# Machine-learning estimates for possibly hypothetical materials (not simulated directly)

We ran ML-r2SCAN on orthorhombic SrPrAl<sub>3</sub>O<sub>7</sub> [Cmm2] (remark: without LO-TO splitting) and found that its highest optical phonon frequency at Γ is 917 cm⁻¹.
When NZP-type BaTi<sub>4</sub>(PO<sub>4</sub>)<sub>6</sub> is calculated with ML-r2SCAN (remark: without LO-TO splitting), the highest optical phonon frequency at Γ is 1229 cm⁻¹.
When orthorhombic Sr<sub>5</sub>Ga<sub>2</sub>Bi<sub>4</sub> [Cmce] is calculated with ML-r2SCAN (remark: without LO-TO splitting), the highest optical phonon frequency at Γ is 201 cm⁻¹.
We ran ML-r2SCAN on rhombohedral Mg<sub>2</sub>PSe [R3m] (remark: without LO-TO splitting) and found that its highest optical phonon frequency at Γ is 389 cm⁻¹.